Values estimated by a neural network (not first-principles results):

- ScInTe3 [P21/m]: ML-r2SCAN+rVV10 and r2SCAN electron polaron binding 18 meV